Estimates, from a fitted model

Columns: ML-estimated Debye characteristic temperature [K]; ML-estimated melting temperature [K]; ML-estimated bulk modulus K [gigapascals]
Na2TiFeV3O12 is 440, 1330, 80
Hg2O7Re2 is 290, 1304, 146
Fe4LaSn12 is 270, 1073, 82
GaPb2 (I4/mcm) is 130, 463, 44.2
Na4Sr is 150, 448, 7.7
Ge4LaNi9 is 340, 1461, 153
NiPt3 is 280, 1765, 256
Al2CeNi2 is 300, 1398, 93
SrCu2As0.73Sb1.27 is 230, 1215, 65
Ni4Sb7.19Sn4.81 is 250, 934, 82
FeNi2Te2 is 200, 1103, 53
RuScSn is 330, 1732, 129
Ge2NaSb2 is 200, 750, 35.3
AuCd2Rb is 140, 777, 28.8
CeMg2Ge2 is 310, 1490, 63
LaCa0.2Ba0.8NiO4 is 360, 1789, 121
Sn3Ir is 250, 1264, 108
GeRe2TaY is 270, 2197, 179
Ag2As2Sr (I4/mmm) is 230, 1281, 60
Al4NiSi2Yb2 is 360, 1428, 92
BaGa2Rh is 210, 1179, 52
LuO is 350, 2809, 168
Al5Ge3 is 360, 835, 71
Tb9Bi5Br5 is 170, 1636, 46.1
Nb0.82Hf0.18 is 230, 2355, 153
Bi0.9Nb0.1OI is 150, 905, 33.6
Ba6Ir3O24V3W2 is 290, 1636, 79
In2PdPt is 220, 1468, 139
Cu0.92Br0.1035Co1.9665S4 (Fd-3m) is 370, 1269, 114
potassium magnesium trichloride is 290, 831, 29.3
La0.6Gd0.4 is 150, 1244, 30.5
CuNbSb is 280, 1473, 120